# Machine-learning estimates for real and hypothetical materials (not first-principles results)

Compound  Symmetry  Functional  Bandwidth of hyperbolic dispersion [eV]
PbGaF6  R-3m, rhombohedral  ML-DFT-r2SCAN  0.408